# A fitted model's guesses for materials that may not exist (not first-principles results)

Calculations on Ge2Mg2P3Sb (C2, No. 5) with ML-r2SCAN+rVV10 yield an estimated minimum direct band gap with spin-orbit coupling of 1.22 eV.
With ML-HSE, we obtain for Cs2F3O3Tc (P63mc, No. 186) an estimated minimum direct band gap with spin-orbit coupling of 4.48 eV.
Calculations on Cs2F2I4Zr (I-42m, No. 121) with ML-r2SCAN+rVV10 yield an estimated minimum direct band gap with spin-orbit coupling of 2.24 eV.
With ML-HSE, we obtain for Br6GePbRb2 (P21/c, No. 14) an estimated minimum direct band gap with spin-orbit coupling of 1.45 eV.
With ML-r²SCAN, we obtain for Rb3Bi3Mo2O13 (P-1) an estimated minimum direct band gap with spin-orbit coupling of 2.29 eV.
With ML-GW (G0W0 from r2SCAN), we obtain for CeSi3SnGe3O16 (P2) an estimated minimum direct band gap with spin-orbit coupling of 4.27 eV.
With ML-r²SCAN, we obtain for AuBeF5 (P-1, No. 2) an estimated minimum direct band gap with spin-orbit coupling of 2.50 eV.
With ML-HSE, we obtain for As10Co2Na14Rb7Sb3 (P1, No. 1) an estimated minimum direct band gap with spin-orbit coupling of 1.14 eV.
Calculations on As2CsCu2K2Rb (Pm, No. 6) with ML-HSE yield an estimated minimum direct band gap with spin-orbit coupling of 1.72 eV.
With ML-r2SCAN+rVV10, we obtain for AlCuPo2 (I-42d, No. 122) an estimated minimum direct band gap with spin-orbit coupling of 0.14 eV.
With ML-GW (G0W0 from r2SCAN), we obtain for Zn3MgTa2O9 (P-3m1) an estimated minimum direct band gap with spin-orbit coupling of 5.32 eV.
With ML-r²SCAN, we obtain for Lu4O12Zr3 (P1, No. 1) an estimated minimum direct band gap with spin-orbit coupling of 4.76 eV.
Calculations on Cl6CsHgRh (P312, No. 149) with ML-r2SCAN+rVV10 yield an estimated minimum direct band gap with spin-orbit coupling of 2.17 eV.
Calculations on CaGaAlSe4 (P4/nbm) with ML-HSE yield an estimated minimum direct band gap with spin-orbit coupling of 2.78 eV.
Calculations on H18PdC17Br2N2 (P1, No. 1) with ML-HSE yield an estimated minimum direct band gap with spin-orbit coupling of 3.44 eV.
With ML-GW (G0W0 from r2SCAN), we obtain for CsSrSF (R3) an estimated minimum direct band gap with spin-orbit coupling of 5.23 eV.
Calculations on Bi9IrO15Pt3 (C2, No. 5) with ML-HSE yield an estimated minimum direct band gap with spin-orbit coupling of 1.35 eV.
Calculations on KNa2VSe4 (P21/m) with ML-r2SCAN+rVV10 yield an estimated minimum direct band gap with spin-orbit coupling of 1.26 eV.
Calculations on CdTa2O6 (cadmium metatantalate) (Pm-3, No. 200) with ML-HSE yield an estimated minimum direct band gap with spin-orbit coupling of 3.95 eV.
With ML-r²SCAN, we obtain for O4PbTl2 (C2/m, No. 12) an estimated minimum direct band gap with spin-orbit coupling of 1.19 eV.
Calculations on ClHg3ITe2 (C2/m, No. 12) with ML-HSE yield an estimated minimum direct band gap with spin-orbit coupling of 2.00 eV.
Calculations on Br5Cs2In (I4mm, No. 107) with ML-r2SCAN+rVV10 yield an estimated minimum direct band gap with spin-orbit coupling of 3.01 eV.
Calculations on BaI6Th (R-3, No. 148) with ML-r2SCAN+rVV10 yield an estimated minimum direct band gap with spin-orbit coupling of 2.98 eV.
With ML-HSE, we obtain for Bi4MnTe7 (C2/m, No. 12) an estimated minimum direct band gap with spin-orbit coupling of 0.40 eV.
With ML-HSE, we obtain for Cs2SnH2Br4 (I4/mmm) an estimated minimum direct band gap with spin-orbit coupling of 2.66 eV.
Calculations on KHgICl2 (P21/m) with ML-HSE yield an estimated minimum direct band gap with spin-orbit coupling of 3.17 eV.
Calculations on C9H4N3OSTl (P21/c, No. 14) with ML-r2SCAN+rVV10 yield an estimated minimum direct band gap with spin-orbit coupling of 2.17 eV.
With ML-GW (G0W0 from r2SCAN), we obtain for Be2Cs3F8Na (I4/mmm, No. 139) an estimated minimum direct band gap with spin-orbit coupling of 9.07 eV.
Calculations on Ba3Br8Ge (I4/mmm, No. 139) with ML-HSE yield an estimated minimum direct band gap with spin-orbit coupling of 4.22 eV.
Calculations on Ba3(PO4)2 (tribasic barium phosphate) (C2, No. 5) with ML-GW (G0W0 from r2SCAN) yield an estimated minimum direct band gap with spin-orbit coupling of 8.15 eV.
Calculations on HgGa2Se4 (mercury selenogallate) (I-4, No. 82) with ML-HSE yield an estimated minimum direct band gap with spin-orbit coupling of 1.77 eV.
With ML-r2SCAN+rVV10, we obtain for AgK3P2Rb2 (P63/mmc, No. 194) an estimated minimum direct band gap with spin-orbit coupling of 0.89 eV.